Surrogate-model predictions

ML-r2SCAN+rVV10 predicts that BiAlO3(11-20) [R3c] on SrMnO3(110) [Pm-3m] has a work of separation of 3.06 J/m^2.

ML-r2SCAN+rVV10 gives ZrB2(10-11) [P6/mmm] on YCu5(11-21) [P6/mmm] a work of separation of 3.24 J/m^2.

ML-r2SCAN+rVV10 predicts that Nb(110) [Im-3m] on BaCO3(100) [Pnma] (remark: this method failed a lab check: work of separation) has a work of separation of 0.99 J/m^2.

ML-r2SCAN+rVV10 gives Ba2ZrS4(001) [I4/mmm] on RbF(100) [Fm-3m] a work of separation of 0.35 J/m^2.

ML-r2SCAN+rVV10 gives AuSn4(001) [Ccce] on Hf(10-11) [P63/mmc] a work of separation of 2.73 J/m^2.

ML-r2SCAN+rVV10 predicts that Sc5Ge3(0001) [P63/mcm] on TiRe(111) [Pm-3m] has a work of separation of 4.63 J/m^2.

ML-r2SCAN+rVV10 gives NbN(100) [Fm-3m] on Cd(0001) [P63/mmc] a work of separation of 1.01 J/m^2.

ML-r2SCAN+rVV10 predicts that Cmcm YGe3(010) on Fm-3m Pt(100) has a work of separation of 4.83 J/m^2.

ML-r2SCAN+rVV10 predicts that CuAu3(100) [Pm-3m] on CoSi2(110) [Fm-3m] has a work of separation of 2.98 J/m^2.

ML-r2SCAN+rVV10 gives Zn2SnO4(001) [Imma] [spinel (100)] on InP(110) [F-43m] a work of separation of 1.3 J/m^2.

ML-r2SCAN+rVV10 predicts that P4/mbm Nb3B2(110) on P4/mmm CuAu(001) has a work of separation of 3.99 J/m^2.

ML-r2SCAN+rVV10 predicts that HfB2(11-20) [P6/mmm] on Pd3Te2(110) [Cmcm] has a work of separation of 2.93 J/m^2.